Estimates from a network trained on simulations (not first-principles results).

Task: estimate the ML-r2SCAN result for a GaHf gate electrode on a-ZrO2, with 7 O/nm² at the interface (remark: a learned potential made the glass).
Answer: unrelaxed work of adhesion 3.68 J/m^2

Q: What does ML-HSE06 with spin–orbit coupling give for the Ga0.875In0.125As/Ga0.3125In0.6875P heterojunction on In0.5Al0.5P(001) (remark: this method failed a lab check)?
A: The conduction band step from the first layer to the second layer is 0.15 eV.

Q: What does ML-r2SCAN+rVV10 with HSE06 band edges give for Mg_Y in intermetallic Y3Au3Bi4 (I-43d) (in the growth environment that most promotes this defect) (remark: further charges may be stable)?
A: The defect formation energy at mid-gap is 0.87 eV.

Q: What does ML-r2SCAN give for Bi-doped Cu at 500 K?
A: The segregation free energy at grain boundaries (ΔF_seg) is -1.04 eV.